What's the ML-estimated C44 of Nb₀.₃₅Mo₀.₆₅? It's 71 GPa.